Values estimated by a neural network for possibly hypothetical materials (not first-principles results).

1. LaH2 deposited on Si (110), with segregated Ga: ML-r2SCAN with HSE06 band edges (remark: this method failed a lab check) barrier height ΦBn 0.42 eV
2. Ti2Cu3 deposited on ZnO (000-1): ML-r2SCAN with HSE06 band edges (remark: this method failed a lab check) barrier height ΦBn 0.11 eV
3. PtSi on 4H-SiC(0001): ML-r2SCAN with HSE06 band edges (remark: this method failed a lab check) barrier height ΦBn 1.83 eV
4. ScB12 deposited on InAlP2 (001): ML-r2SCAN with HSE06 band edges (remark: this method failed a lab check) barrier height ΦBn 0.82 eV
5. La2Sn5 deposited on β-Ga2O3 (100): ML-r2SCAN with HSE06 band edges (remark: this method failed a lab check) barrier height ΦBn 0.27 eV
6. TiPt8 deposited on GaP (001): ML-r2SCAN with HSE06 band edges (remark: this method failed a lab check) barrier height ΦBn 1.21 eV
7. Ta5B6 deposited on O-terminated diamond (111): ML-r2SCAN with HSE06 band edges (remark: this method failed a lab check) barrier height ΦBn 3.57 eV
8. Ta2Ni deposited on H-terminated diamond (110): ML-r2SCAN with HSE06 band edges (remark: this method failed a lab check) barrier height ΦBn 4.75 eV
9. ScB2 deposited on c-BN (110): ML-r2SCAN with HSE06 band edges (remark: this method failed a lab check) barrier height ΦBn 3.00 eV
10. MgRh deposited on 3C-SiC (001): ML-r2SCAN with HSE06 band edges (remark: this method failed a lab check) barrier height ΦBn 0.69 eV
11. Fe3Sn deposited on SiGe (001): ML-r2SCAN with HSE06 band edges (remark: this method failed a lab check) barrier height ΦBn 0.66 eV
12. NbGe2 deposited on α-Ga2O3 (0001): ML-r2SCAN with HSE06 band edges (remark: this method failed a lab check) barrier height ΦBn 1.13 eV
13. ZrC on diamond(111): ML-r2SCAN with HSE06 band edges (remark: this method failed a lab check) barrier height ΦBn 4.25 eV
14. Pd5B2 deposited on Ge (110): ML-r2SCAN with HSE06 band edges (remark: this method failed a lab check) barrier height ΦBn 0.60 eV
15. Ti2AlC on ZnO(000-1): ML-r2SCAN with HSE06 band edges (remark: this method failed a lab check) barrier height ΦBn -0.15 eV
16. TiCu2Al deposited on c-BN (001): ML-r2SCAN with HSE06 band edges (remark: this method failed a lab check) barrier height ΦBn 3.09 eV
17. ZrCr2 on Si(111): ML-r2SCAN with HSE06 band edges (remark: this method failed a lab check) barrier height ΦBn 0.33 eV
18. TiFe deposited on β-Ga2O3 (100): ML-r2SCAN with HSE06 band edges (remark: this method failed a lab check) barrier height ΦBn 0.03 eV
19. W2B on GaSb(110): ML-r2SCAN with HSE06 band edges (remark: this method failed a lab check) barrier height ΦBn 0.19 eV
20. Ca2N deposited on 6H-SiC (0001): ML-r2SCAN with HSE06 band edges (remark: this method failed a lab check) barrier height ΦBn 1.08 eV
21. Hf5Si3 on InGaP2(001): ML-r2SCAN with HSE06 band edges (remark: this method failed a lab check) barrier height ΦBn 0.80 eV
22. Nb3Au deposited on In2AsP (110): ML-r2SCAN with HSE06 band edges (remark: this method failed a lab check) barrier height ΦBn -0.05 eV
23. Ni2B deposited on 3C-SiC (110): ML-r2SCAN with HSE06 band edges (remark: this method failed a lab check) barrier height ΦBn 0.62 eV
24. V3Pd deposited on O-terminated diamond (110): ML-r2SCAN with HSE06 band edges (remark: this method failed a lab check) barrier height ΦBn 2.87 eV